# Approximate values from a learned model for materials that may not exist

Within ML-r²SCAN with hybrid band edges, amorphous Ga0.9Ti0.1O1.13N0.28 on 4H-SiC (remark: a learned potential made the glass; this method failed a lab check) is found to have a CBM of Ga0.9Ti0.1O1.13N0.28 relative to 4H-SiC of -0.92 eV.

Within ML-DFT-r2SCAN, SrGaAl4 (021) (Cmcm, orthorhombic) is found to have an electron work function of 3.34 eV.

Within ML-DFT-r2SCAN, potassium in tungsten at 800 K is found to have a Gibbs energy of GB segregation of -2.69 eV.

a film of cubic K2O(110) on cubic PbTe(110), lattice match 2 was studied in ML-r²SCAN+rVV10 with HSE06 band edges, where its VBM of K2O relative to PbTe equals -0.87 eV.